These calculated values have been blurred a little, so none is exact

HfO2 in Pca21, migration of interstitial Be, polar orthorhombic, charge +2 | approximate r2SCAN | migration barrier (along [0 0 1]) 1.16 eV
4H-SiC, vacancy on the C sublattice in the first coordination shell of an empty C lattice site | approximate HSE06 | +4/+3 ionization level above the VBM 0.19 eV